Approximate values from a learned model for materials that may not exist (not calculations)

When Al3InCl9F3 (Pnma) is calculated with ML-r²SCAN, the refractive index (RI) is 1.569.